## KC3O5N4H (space group No. 14)
ML-PBE0 results
predicted band gap: 4.08 eV

## Sr2HfCu4Te5Se5 (space group No. 2)
ML-r2SCAN+rVV10 results
remark: without LO-TO splitting
highest zone-center phonon frequency: 235 cm⁻¹

## B12O15N2 (space group R32)
ML-HSE results
predicted band gap: 7.01 eV

## PtSn deposited on Ga2AsP (001)
ML-r²SCAN results
interface energy: 0.89 J/m²

## amorphous B56Si44 oxynitride with 49% N
ML-r2SCAN+rVV10 results
remark: a learned potential made the glass
Young's modulus: 99 GPa

## melt-quenched amorphous Zr0.55Y0.29Sc0.16O1.775
ML-r2SCAN with HSE06's shift results
remark: a learned potential made the glass; this method failed a lab check
predicted Tauc gap: 5.22 eV

## GaAlO3 (space group No. 33), manganese on the gallium site
ML-r2SCAN with HSE06 band edges results
remark: further charges may be stable
transition level above valence band (0/-1): 3.64 eV

## K3VO4 (space group No. 121)
ML-r²SCAN results
electronic permittivity: 2.53